Rough figures, taken from calculations and perturbed at random.

With approximate HSE06, the binding energy (neutral defects, positive if bound) for C<sub>S</sub>-P<sub>S</sub> in molybdenite (MoS<sub>2</sub>) (P6<sub>3</sub>/mmc) is 0.8 eV.
For the per-defect segregation energy for a (10-11) grain boundary in Ru with C at interstitial site 3, in a 2-fold supercell, the approximate r2SCAN (Ansatz, on a learned potential's structure, coarse mesh) value is -0.53 eV.
Note on Mn migration by the interstitial mechanism in TiO2 (P42/mnm, rutile, charge +3, unpaired electrons: 4): 3D migration energy E<sub>m</sub> (upper bound) with approximate r²SCAN is 1.16 eV.
Estimated ΔE<sub>c</sub> (Si<sub>0.875</sub>Sn<sub>0.125</sub> relative to Si<sub>0.5</sub>Ge<sub>0.5</sub>) for Ge<sub>0.5</sub>Si<sub>0.5</sub>/Sn<sub>0.125</sub>Si<sub>0.875</sub>, (001) orientation, at the in-plane lattice constant of Si<sub>0.5</sub>Ge<sub>0.5</sub> (approximate HSE06 + SOC): -0.15 eV.
In approximate HSE06, the metastable (0/−1) thermodynamic transition level below the conduction band edge associated with O<sub>i</sub>-O<sub>i</sub> in cubic Y<sub>2</sub>O<sub>3</sub> (Ia-3) is about 3.88 eV.
The approximate HSE06 + SOC functional places the ΔE<sub>c</sub> (In<sub>0.4375</sub>Al<sub>0.5625</sub>P relative to GaAs) for gallium arsenide/Al<sub>0.5625</sub>In<sub>0.4375</sub>P, (110) orientation, at the in-plane lattice constant of GaAs at about 0.3 eV.
The relative energy when substituting for Si in the first Si atomic layer (main interface site = 0) for P in place of Ge or Si at the interface of Si0.5Ge0.5 on Si(110) (1.19×10¹⁴ per cm²) (remark: the alloy is an ordered stand-in), according to approximate r²SCAN, is about -0.01 eV.
The binding energy (neutral defects, positive if bound) that approximate HSE06 assigns to N<sub>P</sub>-O<sub>P</sub> in Ga1 P1 is about 0.1 eV.
Using approximate r2SCAN+rVV10 with HSE06 band edges, we find that the ΔE<sub>c</sub> (InSb relative to PbTiO<sub>3</sub>) for F-43m InSb(110) on P4mm PbTiO3(100) is -1.0 eV.
For reference, the approximate HSE06 + SOC ΔE<sub>v</sub> (Zn<sub>0.1875</sub>Mg<sub>0.8125</sub>Te relative to Hg<sub>0.375</sub>Mg<sub>0.625</sub>S<sub>0.125</sub>Te<sub>0.875</sub>) for Mg<sub>0.8125</sub>Zn<sub>0.1875</sub>Te/Hg<sub>0.375</sub>Mg<sub>0.625</sub>S<sub>0.125</sub>Te<sub>0.875</sub>, (001) orientation, at the in-plane lattice constant of Zn<sub>0.1875</sub>Mg<sub>0.8125</sub>Te is about -0.3 eV.
If approximate r²SCAN is used for substitutional O on the N site at the AlN/GaN(0001) interface (0.71×10¹⁴/cm²), the resulting segregation energy E<sub>seg</sub> from the GaN interior is about 0.23 eV.
Turning to Cl as an interstitial at the interface of Si0.5Ge0.5 on Si(110) (0.6×10¹⁴ per cm²) (remark: the alloy is an ordered stand-in), the approximate r²SCAN segregation energy E<sub>seg</sub> from the Si<sub>0.5</sub>Ge<sub>0.5</sub> interior amounts to 0.02 eV.
Using approximate r²SCAN, we find that the segregation energy E<sub>seg</sub> from the In<sub>0.25</sub>Ga<sub>0.75</sub>N interior for substitutional Se on the N site at the In<sub>0.25</sub>Ga<sub>0.75</sub>N/GaN(0001) interface (0.95×10¹⁴/cm²) is -0.14 eV.
